{"formula": "anhydrous carnotite (VUKO6)", "xc": "ML-r2SCAN meta-GGA", "optical dielectric constant calculated with r2SCAN": 3.54}
{"formula": "Ti(0001)/monolayer MoSe2", "xc": "ML-r²SCAN+rVV10 with HSE06 band edges", "remark": "this method failed a lab check", "n-type Schottky barrier [eV]": 0.78}
{"formula": "amorphous As18Ge11Si6Se44Te21", "xc": "an ML model of a learned potential", "density [g/cc]": 4.32}
{"formula": "Cu2HgSiTe3S", "sg": "Cm", "case": "interstitial F", "xc": "an ML model of the study of a defect (r²SCAN+rVV10, against HSE06's band edges)", "remark": "further charges may be stable", "ΔE_f of the defect at midgap under optimal growth conditions for its formation [eV]": 1.39}
{"formula": "C6H8ClNO", "sg": "No. 14", "xc": "ML-r²SCAN and r²SCAN+rVV10", "electronic part of the relative permittivity (ε_el)": 2.86}
{"formula": "ZrMgN2", "sg": "No. 166", "case": "cobalt on the magnesium site", "xc": "ML-r²SCAN with HSE06 band edges", "remark": "further charges may be stable", "charge-state transition level (0/-) referenced to the VBM [eV]": 1.81}
{"formula": "In0.375Ga0.625As0.8125Sb0.1875–In0.1875Al0.8125As0.25Sb0.75 heterointerface, strained to InAs (001)", "xc": "ML-HSE06 with spin–orbit coupling", "remark": "this method failed a lab check", "ΔE_c (second layer relative to the first layer) [eV]": 1.20}
{"formula": "a-Ge0.53Mg0.47", "xc": "ML-r2SCAN meta-GGA", "remark": "a learned potential made the glass", "density [g/cc]": 3.82}
{"formula": "WRu7", "sg": "P-6m2", "xc": "ML-r2SCAN meta-GGA", "α_V/3 at 300 K [ppm/K]": 6.2}
{"formula": "Co0.62B0.19Fe0.13Al0.06 amorphous alloy", "xc": "ML-r2SCAN meta-GGA", "remark": "a learned potential made the glass", "density [g/cc]": 7.82}
{"formula": "AgV", "sg": "R-3m", "xc": "ML-r2SCAN meta-GGA", "shear modulus [GPa]": 38.6}
{"formula": "L12 Ga3Np", "case": "(321) surface plane", "xc": "ML-r2SCAN meta-GGA", "electron work function [eV]": 3.67}
{"formula": "I41/amd HfSiO4(100) on P63/mmc Al5C3N(0001)", "xc": "ML-r²SCAN+rVV10 with HSE06 band edges", "ΔE_v (film relative to the substrate) [eV]": -4.08}
{"formula": "BaSrIn2Se5", "sg": "P21/c", "xc": "ML-r²SCAN+rVV10", "E_f [eV/atom]": -1.47}
{"formula": "a-Se0.44S0.42Si0.14", "xc": "an ML model of a learned potential", "density [g/cc]": 2.77}
{"formula": "F-43m AlP(110) on Fm-3m RbBr(100)", "xc": "ML-r²SCAN+rVV10 with HSE06 band edges", "ΔE_v (film relative to the substrate) [eV]": 1.60}
{"formula": "Pb(001) on Ta2C(01−12) (anti-CdI2 structure)", "xc": "ML-r²SCAN+rVV10", "remark": "this method failed a lab check", "W_sep [J/m2]": 2.23}
{"formula": "bismite-type Bi2O3(010) with a Cu(111) overlayer", "xc": "ML-r²SCAN+rVV10 with HSE06 band edges", "n-type Schottky barrier [eV]": 1.25}
{"formula": "a-S-Lu (40 at.% Lu, balance S)", "xc": "ML-r2SCAN meta-GGA", "remark": "a learned potential made the glass", "low-frequency dielectric constant": 15.6}
{"formula": "TiMg2Hf8O20", "sg": "No. 31", "case": "neutral magnesium-site vacancy, in the magnesium-rich limit", "xc": "ML-r2SCAN meta-GGA", "defect formation enthalpy ΔH_f [eV]": 8.76}
{"formula": "GaZr5Sb2", "sg": "No. 140", "xc": "ML-r2SCAN meta-GGA", "predicted E_g [eV]": 0.00}
{"formula": "Ge3Ir2S3", "sg": "No. 148", "case": "germanium-site vacancy", "xc": "ML-r²SCAN with HSE06 band edges", "remark": "further charges may be stable", "charge-state transition level (0/-) referenced to the VBM [eV]": 0.19}
{"formula": "BaCa4Se5", "sg": "C2/m", "xc": "ML-HSE06 hybrid DFT", "electronic part of the relative permittivity (ε_el)": 4.92}
{"formula": "Y3Au2/GaP(110)", "xc": "ML-r²SCAN with HSE06 band edges", "remark": "this method failed a lab check", "n-type Schottky barrier [eV]": 1.07}